Compound  Symmetry  Case  Theory  Remark  Trap level E<sub>t</sub> − E<sub>v</sub> (0/+1) [eV]
trigonal Ni<sub>4</sub>B<sub>9</sub>N<sub>9</sub>Br<sub>8</sub>  P3m1  beryllium dopant on a boron site  ML-r2SCAN+rVV10 with HSE06 band edges  further charges may be stable  0.01
trigonal Cu<sub>3</sub>TaSe<sub>2</sub>O<sub>2</sub>  P-3  zinc dopant on a tantalum site  ML-r2SCAN with HSE06 band edges  further charges may be stable  0.18
GeSeS3  Pc  interstitial Se  ML-HSE06  further charges may be stable  0.45
Y2GeO5  C2/c  Zr on Y's site  ML-HSE06  further charges may be stable  5.20
orthorhombic Na<sub>2</sub>Mg<sub>2</sub>SbP  Pmn2<sub>1</sub>  aluminum dopant on a magnesium site  ML-r2SCAN+rVV10 with HSE06 band edges  further charges may be stable  1.63
trigonal potassium tellurite  P-3  hydrogen interstitial defect  ML-r2SCAN with HSE06 band edges  further charges may be stable  3.00
Sr2Zr3O8  C2/m  Ti on Zr's site  ML-r2SCAN with HSE06 band edges  further charges may be stable  0.94
monoclinic Mg<sub>2</sub>CdSe<sub>3</sub>  Cc  selenium on the cadmium site  ML-HSE06  further charges may be stable  0.81
FeAsP  P21/c  interstitial As  ML-DD-RSH-CAM  further charges may be stable  0.83
orthorhombic Ho<sub>3</sub>GaS<sub>6</sub>  Cmc2<sub>1</sub>  sulfur on the holmium site  ML-r2SCAN+rVV10 with HSE06 band edges  further charges may be stable; 4f levels left out  0.92
monoclinic Na<sub>2</sub>BaSiO<sub>4</sub>  P2<sub>1</sub>/m  sodium on the silicon site  ML-HSE06  further charges may be stable  1.25
tetragonal MgHgZn<sub>2</sub>Se<sub>4</sub>  I-42m  aluminum dopant on a zinc site  ML-r2SCAN with HSE06 band edges  further charges may be stable  1.95
BeB2C4  Cm  B vacancy  ML-HSE06  further charges may be stable  0.39
monoclinic HfGe<sub>2</sub>O<sub>6</sub>  C2/c  niobium dopant on a hafnium site  ML-HSE06  further charges may be stable  3.98
tetragonal Ga<sub>16</sub>BiAs<sub>15</sub>  P-4m2  arsenic on the bismuth site  ML-DD-RSH-CAM  further charges may be stable  0.01
rhombohedral Gd<sub>3</sub>ScO<sub>6</sub>  R-3  oxygen self-interstitial  ML-HSE06  further charges may be stable  0.66